A fitted model's guesses for possibly hypothetical materials.

Calculations on Hf3Pt on amorphous ZrO2 with 7 O/nm² between them with ML-r²SCAN (remark: a learned potential made the glass; this method failed a lab check) yield an effective work function of 3.57 eV.
Calculations on Hf<sub>3</sub>Si deposited on alumina with ML-r²SCAN (remark: a learned potential made the glass; this method failed a lab check) yield an effective work function of 3.69 eV.
Calculations on vanadium antimonide deposited on zirconia with ML-r²SCAN (remark: a learned potential made the glass; this method failed a lab check) yield an effective work function of 4.33 eV.
With ML-r²SCAN, we obtain for VOs deposited on zirconia, with 7 interfacial O atoms per nm² (remark: a learned potential made the glass; this method failed a lab check) an effective work function of 4.54 eV.
Calculations on trititanium aluminide deposited on alumina, with 4.5 interfacial O atoms per nm² with ML-r²SCAN (remark: a learned potential made the glass; this method failed a lab check) yield an effective work function of 3.81 eV.
With ML-r²SCAN, we obtain for largely disordered BeIr deposited on alumina, with 7 interfacial O atoms per nm² (remark: a learned potential made the glass; this method failed a lab check) an effective work function of 4.94 eV.
Calculations on TiHf deposited on zirconia with ML-r²SCAN (remark: a learned potential made the glass; this method failed a lab check) yield an effective work function of 3.73 eV.
With ML-r²SCAN, we obtain for SbTa deposited on zirconia, with 7 interfacial O atoms per nm² (remark: a learned potential made the glass; this method failed a lab check) an effective work function of 4.52 eV.
Calculations on CdPd on amorphous HfO2 with ML-r²SCAN (remark: a learned potential made the glass; this method failed a lab check) yield an effective work function of 4.17 eV.
Calculations on ZrLa on amorphous Al2O3 with ML-r²SCAN (remark: a learned potential made the glass; this method failed a lab check) yield an effective work function of 3.43 eV.
With ML-r²SCAN, we obtain for Ir<sub>3</sub>W deposited on silica (remark: a learned potential made the glass; this method failed a lab check) an effective work function of 4.71 eV.
With ML-r²SCAN, we obtain for YPd deposited on zirconia (remark: a learned potential made the glass; this method failed a lab check) an effective work function of 3.59 eV.
Calculations on CuZr deposited on alumina with ML-r²SCAN (remark: a learned potential made the glass; this method failed a lab check) yield an effective work function of 3.73 eV.
With ML-r²SCAN, we obtain for Pt3Ba on amorphous SiO2 (remark: a learned potential made the glass; this method failed a lab check) an effective work function of 3.14 eV.
Calculations on largely disordered aluminum deposited on zirconia, with 7 interfacial O atoms per nm² with ML-r²SCAN (remark: a learned potential made the glass; this method failed a lab check) yield an effective work function of 3.48 eV.
Calculations on Mo<sub>3</sub>Ni deposited on zirconia, with 4.5 interfacial O atoms per nm² with ML-r²SCAN (remark: a learned potential made the glass; this method failed a lab check) yield an effective work function of 4.34 eV.